Machine-learning estimates.

1. polar orthorhombic hafnia-structured HfO2(110) with a Pt3Sn(111) overlayer: ML-r2SCAN+rVV10 with HSE06 band edges electron barrier height 3.27 eV
2. NaBa3CaSiS4 [R3m, no. 160]: ML-r2SCAN, quasi-harmonic to first order average linear CTE at 300 K (r2SCAN) 16.4 ppm/K
3. amorphous 73.3SiO2-16.3Sc2O3-10.5TiO2 (mol%): an ML model of a learned potential mass density 2.62 g/cm³
4. GeSbTe2Pd4 [R32, no. 155]: ML-DFT (PBEsol) heat of formation -0.35 eV per atom